Surrogate-model predictions

monoclinic HfO2, Sr at a site normally held by Hf next to Al at a site normally held by Hf by ML-HSE06 -> binding energy for all-neutral constituents 1.73 eV
zinc-blende BAs, extra Cu atom between lattice sites with the As monovacancy as its nearest neighbour by ML-HSE06 (remark: shallow levels aren't counted) -> ε(+2/+1) referenced to the valence band edge 0.06 eV
beta-Ga2O3, Sr_Ga-Na_i complex by surrogate HSE06 -> binding energy (positive if they attract) (Sr_Ga(-1) + Na_i(+1) → Sr_Ga–Na_i(0)) 0.6 eV
wurtzite AlN, Sc on Al's site next to interstitial Cl by estimated HSE06 -> binding energy, neutral complex from neutral partners 0.57 eV
C in Fd$\bar{3}$m, C self-interstitial next to substitutional vanadium by estimated hybrid DFT (HSE06) (remark: shallow levels aren't counted) -> transition level above valence band (-1/-2) 4.99 eV
hexagonal La2O3, Sn substituting for La paired with interstitial O by estimated HSE06 -> binding energy for Sn_La(+1) + O_i(+2) → Sn_La–O_i(+3) -0.05 eV
diamond cubic Si, Te on Si's site next to interstitial Co by surrogate HSE06 -> binding energy (positive if they attract) (Te_Si(+2) + Co_i(+1) → Te_Si–Co_i(+3)) -0.83 eV
wurtzite GaN, Sn-on-Ga substitution immediately neighbouring La on the Ga sublattice by surrogate HSE06 -> neutral complex dissociation energy 0 eV
4H-SiC, Zn in place of one C atom beside Ag replacing a C atom by ML-estimated HSE06 (remark: shallow levels aren't counted) -> transition level above valence band (+2/+1) 0.29 eV
MgO in Fm-3m, As on Mg's site next to In on Mg's site by ML-estimated HSE06 -> binding energy for E_F pinned at mid-gap -0.24 eV
Hf0.5Zr0.5O2 in hafnia's polar orthorhombic form, with Hf and Zr in alternate (001) planes, Re occupying one Zr site as a nearest neighbour of a single Zr vacancy by ML-HSE06 -> binding energy of the -2 complex 1.68 eV
GeO2, +1 state of interstitial Sb, rutile by ML-estimated r2SCAN -> migration barrier 0.97 eV
alpha-Al2O3, nearest-neighbor pair of a Sn_Al substitution and substitutional Nb on the Al sublattice by surrogate HSE06 -> association energy for Nb_Al(-2) + Sn_Al(-1) → Nb_Al–Sn_Al(-3) 0.5 eV
2H-WSe2, Cl_i-K_i complex by ML-HSE06 -> Fermi-level-dependent binding energy at the valence band's top -0.14 eV
wurtzite ZnO in P63mc, 1NN complex of Li substituting for Zn with one As atom in place of a host O atom by ML-HSE06 -> binding energy (positive if they attract) (As_O(+3) + Li_Zn(-1) → As_O–Li_Zn(+2)) 2.78 eV
bixbyite In2O3, W in place of one In atom next to a Li atom at an interstitial site by ML-predicted HSE06 -> binding energy (positive if they attract) (W_In(+3) + Li_i(+1) → W_In–Li_i(+4)) -0.97 eV